Estimates, from a fitted model

# ML-estimated band-gap energy [eV]; ML-estimated Vickers hardness H_V [HV]; ML-estimated ΔH_f [eV per atom]; ML-estimated volume per atom V₀ [Å^3]
Sm0.76Y0.24FeO3 2.0 980 -2.84 11.7
CsTmMnTe3 1.6 133 -1.23 36
Hf0.97Cu0.03S2 2.0 286 -1.75 22
Hg0.9Zn0.1In2Se4 1.4 156 -0.55 28
LuRe2H5O8 2.8 432 -1.68 10.8
La2SnSe5 0.77 258 -1.60 26
SrCoO2 (Cmcm) 2.0 592 -2.16 14.5
CuGa0.91In0.09Se2 1.6 332 -0.57 22
Ba0.04Ge0.96F4 8.8 199 -2.57 15.7
AsReCl8O 2.1 119 -0.83 26
Cs0.1Rb0.9LuS2 3.9 230 -2.09 26
Bi3SO7 3.2 277 -1.42 14.8
RbSn0.85AsPb0.15S5 2.1 111 -0.58 27
ZnLa2S2.92O1.08 3.0 363 -2.44 21
Na2In2SnSe6 2.2 142 -0.78 29
Cd0.22Zn0.78S 3.2 200 -0.98 21
K2PdBr1.7Cl2.3 1.7 78 -1.54 31
CuIn0.81Ga0.19Se2 1.1 239 -0.53 24
Mo0.83W0.17O2 1.0 1274 -2.07 11.0
Ba3Gd1.94Sm0.06P4S16 3.4 229 -1.41 25
CuSbPbS1.89Se1.11 1.1 115 -0.37 24
YSi3Ni2C2N9 3.0 961 -0.69 12.5
ordered InSn0.5Ge0.5Se3 1.5 169 -0.48 27
Nd2Co2Se1.8S0.2O3 1.4 502 -2.17 16.3
Rb0.625K0.625Bi7.25Hg3.5Se15 0.78 82 -0.38 29
V4Zn3Se3O22 2.6 511 -1.65 12.8
RbCrS2 1.8 309 -1.16 21
Y0.99Ce0.01PO4 8.6 811 -3.42 12.0
BiSCl0.28I0.72 1.6 80 -0.48 29
Mg0.68Ca0.32S 4.7 289 -1.97 19.4
S3I4 2.0 67 0.02 36
Ga0.9Al0.1PO4 7.0 696 -2.53 12.8